Machine-learning estimates for real and hypothetical materials (not calculations)

Al2(CN2)3 (R-3c, No. 167), Zn(i) center, optimal growth conditions for forming the defect; ML-r²SCAN with HSE06 band edges (remark: further charges may be stable); defect formation energy at mid-gap 2.20 eV
Ag(111) (Fm-3m)/LaOF(001) (P4/nmm) Schottky contact; ML-r²SCAN+rVV10 with HSE06 band edges (remark: this method failed a lab check); barrier height ΦBn 3.49 eV
HgS (mercury sulfide) (P2_12_12_1, No. 19), (010) face, from the bulk band edges; ML-r²SCAN+rVV10; E_vac − E_VBM 6.25 eV
calcium titanium nitride Ca4TiN4 (Pnma, No. 62); ML-DFT (r2SCAN); predicted band gap 2.16 eV
B22As3Se4 (P-3m1, No. 164); ML-DFT (r2SCAN); G-modulus 45.0 GPa
Al0.5625Ga0.4375As0.625Sb0.375/Cd0.125Mg0.875S0.4375Se0.5625 heterojunction, (110) orientation, at the in-plane lattice constant of AlAs0.5625Sb0.4375; ML-HSE06 + SOC (remark: this method failed a lab check); valence band offset of Al0.5625Ga0.4375As0.625Sb0.375 with respect to Cd0.125Mg0.875S0.4375Se0.5625 2.11 eV
ZnIn2Se4 (P3m1); ML-DFT (r2SCAN); high-frequency dielectric constant ε∞ 8.1
amorphous Si33Ti2.9O48.7N15.4; ML-DFT (r2SCAN) (remark: a learned potential made the glass); predicted gap with tail states 2.23 eV
Ca3MgBr6Cl2 (C2/m, No. 12); ML-hybrid DFT (HSE06); predicted band gap 5.79 eV
LaLuO3/Ba0.5Sr0.5Hf0.75Sn0.25O3 heterojunction, (001) orientation, at the in-plane lattice constant of BaZr0.5Sn0.5O3; an ML model of a dielectric-dependent hybrid + SOC (remark: this method failed a lab check); conduction band offset of Ba0.5Sr0.5Hf0.75Sn0.25O3 with respect to LaLuO3 -1.17 eV
Cu2ZnSiTe4(110) (I-42m) deposited on Ga2Te5(101) (I4/m); ML-r²SCAN+rVV10 with HSE06 band edges; valence band offset of Cu2ZnSiTe4 with respect to Ga2Te5 0.44 eV
MgCr3Co3PO17 (P212121); ML-DFT (r2SCAN); heat of formation -1.75 eV atom⁻¹
Al(111) (Fm-3m) grown on TiGe2(010) (Fddd), coincidence cell 4; ML-r²SCAN+rVV10 (remark: this method failed a lab check); interfacial work of separation 1.93 J/m²
Ca3PbSe3S (P42/mcm); ML-hybrid DFT (HSE06); predicted band gap 1.22 eV
intermetallic Mn4CoBiIr2 (P-31m, No. 162); ML-DFT (r2SCAN); predicted band gap 0.00 eV
In5SiSb3Te (P1, No. 1), Ni(i) center; an ML model of the study of a defect (r²SCAN+rVV10, against HSE06's band edges) (remark: further charges may be stable); E_f(defect) at EF = (EV + EC)/2 for the most favorable chemical potentials 2.02 eV